Estimates, from a fitted model

# ML-estimated formation enthalpy [eV/atom]; ML-estimated Debye temperature [K]; ML-estimated bulk modulus [gigapascals]
Co2.07Cu0.92S3.3O0.7: -0.58, 360, 120
BaNi0.3Co0.7S2: -1.43, 260, 49.4
Ca4Zn6P4Ir3O26: -2.27, 380, 103
Tm6TeO12: -3.48, 430, 169
AlNi7: -0.22, 450, 184
ErLuO3: -3.90, 390, 161
Y2TeO2: -3.28, 320, 88
NiS0.03Se0.97: -0.40, 290, 99